Surrogate-model predictions

{"formula": "baddeleyite (ZrO2)", "case": "Al substituting for Zr adjacent to the N interstitial", "xc": "ML-estimated HSE", "remark": "shallow levels aren't counted", "(0/2-) defect level above the top of the valence band [eV]": 3.02}
{"formula": "HfO2", "sg": "Pca21", "case": "C on Hf's site next to interstitial Fe", "xc": "ML-predicted HSE", "remark": "shallow levels aren't counted", "(5+/4+) defect level above the top of the valence band [eV]": 0.46}
{"formula": "C", "sg": "No. 227", "case": "As substitutional adjacent to a Bi substitutional", "xc": "ML-HSE", "remark": "shallow levels aren't counted", "(+/0) defect level above the top of the valence band [eV]": 1.95}
{"formula": "θ-Al2O3", "sg": "C2/m", "case": "Hf on Al's site next to Li on Al's site", "xc": "ML-predicted HSE", "remark": "shallow levels aren't counted", "(0/-) defect level above the top of the valence band [eV]": 1.11}
{"formula": "AlN", "case": "Mg substituting for Al adjacent to antisite N on the Al sublattice", "xc": "ML-estimated HSE", "remark": "shallow levels aren't counted", "(3-/4-) defect level above the top of the valence band [eV]": 5.14}
{"formula": "cubic In2O3", "case": "Sc substituting for In adjacent to the O self-interstitial", "xc": "surrogate HSE", "remark": "shallow levels aren't counted", "(0/2-) defect level above the top of the valence band [eV]": 2.59}
{"formula": "rhombohedral LaAlO3", "case": "Li substituting for Al adjacent to Y substituting for Al", "xc": "ML-predicted HSE", "remark": "shallow levels aren't counted", "(2+/+) defect level above the top of the valence band [eV]": 0.27}
{"formula": "HfSiO4", "sg": "I41/amd", "case": "vacancy of Hf next to interstitial Cu", "xc": "surrogate HSE", "remark": "shallow levels aren't counted", "(2+/+) defect level above the top of the valence band [eV]": 0.57}
{"formula": "wurtzite ZnO", "sg": "P63mc", "case": "Be on Zn's site next to a vacancy of Zn", "xc": "ML-HSE", "remark": "shallow levels aren't counted", "(-/2-) defect level above the top of the valence band [eV]": 1.38}
{"formula": "zinc-blende Si0.5Ge0.5", "case": "Mn interstitial adjacent to the O interstitial, atomically ordered alloy", "xc": "ML-estimated HSE", "remark": "shallow levels aren't counted", "(+/0) defect level above the top of the valence band [eV]": 0.93}
{"formula": "h-BN", "sg": "No. 194", "case": "La substituting for B adjacent to the C interstitial", "xc": "ML-HSE", "remark": "shallow levels aren't counted", "(2+/+) defect level above the top of the valence band [eV]": 1.03}
{"formula": "cubic Y2O3", "case": "Si substituting for Y adjacent to the Mn interstitial", "xc": "ML-HSE", "remark": "shallow levels aren't counted", "(2-/3-) defect level above the top of the valence band [eV]": 5.6}
{"formula": "GaN", "case": "F substituting for N adjacent to Si substituting for N", "xc": "surrogate HSE", "remark": "shallow levels aren't counted", "(+/-) defect level above the top of the valence band [eV]": 2.89}
{"formula": "beta-Ga2O3", "sg": "No. 12", "case": "Cl substituting for O adjacent to the Mn interstitial", "xc": "ML-HSE", "remark": "shallow levels aren't counted", "(3+/2+) defect level above the top of the valence band [eV]": 2.17}
{"formula": "α-quartz SiO2", "sg": "P3221", "case": "Li on Si's site next to interstitial H", "xc": "ML-predicted HSE", "remark": "shallow levels aren't counted", "(2+/+) defect level above the top of the valence band [eV]": 0.24}
{"formula": "sinoite (Si2N2O)", "case": "Ti substituting for Si adjacent to a Si-site vacancy", "xc": "surrogate HSE", "remark": "shallow levels aren't counted", "(0/-) defect level above the top of the valence band [eV]": 2.57}
{"formula": "Si", "case": "Pd substitutional adjacent to a Sn substitutional", "xc": "surrogate HSE", "remark": "shallow levels aren't counted", "(0/-) defect level above the top of the valence band [eV]": 0.97}
{"formula": "2H-WS2", "sg": "P63/mmc", "case": "Sc on W's site next to Y on W's site", "xc": "surrogate HSE", "remark": "shallow levels aren't counted", "(-/2-) defect level above the top of the valence band [eV]": 0.78}
{"formula": "romarchite (SnO)", "case": "Ta substituting for Sn adjacent to the C interstitial", "xc": "ML-predicted HSE", "remark": "shallow levels aren't counted", "(3+/+) defect level above the top of the valence band [eV]": 0.09}
{"formula": "rutile GeO2", "case": "Si substituting for O adjacent to Te substituting for O", "xc": "ML-predicted HSE", "remark": "shallow levels aren't counted", "(4+/2+) defect level above the top of the valence band [eV]": 1.47}
{"formula": "4H-SiC", "case": "Be substituting for C adjacent to O substituting for C", "xc": "ML-estimated HSE", "remark": "shallow levels aren't counted", "(0/-) defect level above the top of the valence band [eV]": 2.96}
{"formula": "tetragonal SrTiO3", "sg": "I4/mcm", "case": "Sr on Ti's site next to interstitial K", "xc": "estimated HSE", "remark": "shallow levels aren't counted", "(+/-) defect level above the top of the valence band [eV]": 0.97}
{"formula": "2H-MoS2", "case": "Mg substituting for Mo adjacent to Se substituting for S", "xc": "estimated HSE", "remark": "shallow levels aren't counted", "(2-/3-) defect level above the top of the valence band [eV]": 1.05}
{"formula": "ordered Hf0.5Zr0.5O2", "sg": "No. 7", "case": "La substituting for Zr adjacent to Na substituting for Zr, atomically ordered alloy", "xc": "estimated HSE", "remark": "shallow levels aren't counted", "(+/0) defect level above the top of the valence band [eV]": 0.6}